Estimates, from a fitted model

For each compound: ML-estimated volume per atom [Å³]; ML-estimated bulk modulus [GPa]; ML-estimated melting point T_m [K]; ML-estimated formation energy [eV atom⁻¹]
Dy2Se2O, 21.3, 85, 1900, -2.8
K0.9Rb2.1TlF6, 19.36, 31.8, 1100, -2.6
ReEr2O2, 14.94, 163, 2300, -2.4
V4MnCs2O12, 17.11, 44.8, 1200, -2.4
KMgHg3Te2Br5, 32.4, 18.3, 710, -0.9
Ni2TmGe2, 15.68, 127, 1600, -0.67
Cu2PH12C4Br5, 14.60, 10.1, 400, -0.24
SnH2C2Se2N2Cl2, 19.47, 11.4, 470, -0.15
EuAsSe3, 25.7, 41.9, 1000, -1.0
GeMg4O30P9Rb3, 13.36, 69, 1300, -2.7
PdAsO, 14.19, 130, 1100, -0.79
K2GeTe3 (#36), 37.1, 14.1, 790, -0.73
EuCeAsO, 22.7, 68, 2000, -2.5
Hf2CsS2, 24.1, 58, 2000, -1.4
BiAg5Se4, 22.9, 50.1, 1000, -0.18
Mo3InLiNa2O12, 14.20, 48.6, 1100, -2.1
SbF5, 15.06, 14.2, 370, -2.3
C4O4N2SCl2, 16.24, 9.2, 370, -0.30
Mg2SiSe4, 23.2, 51, 1300, -1.1
ZnVCaP2O9, 11.90, 87, 1400, -2.7
Cs2MnCl6, 29.1, 11.2, 720, -1.7
MoNiLaNaO6, 11.89, 123, 1600, -2.4
Sr4Al6TeO16, 15.42, 93, 2000, -3.2
HgLa6OsI12, 41.4, 19.6, 1100, -1.5
Cs2SnPdCl6, 29.7, 19.2, 730, -1.6
Ta2Na6Sr3O11 (#51), 13.77, 83, 1800, -2.7
K2LiH9C6S4Cl2, 15.03, 11.8, 460, -0.38
ZnTe0.86S0.14, 26.8, 56, 1500, -0.65
HoSbPd2, 19.01, 112, 1700, -1.0
FeH5GeNBr2O2, 14.30, 22.5, 590, -0.8
Cmc21 Hg2BiInS5, 23.8, 42.3, 970, -0.40
Cr2P2O9, 10.95, 69, 1200, -2.3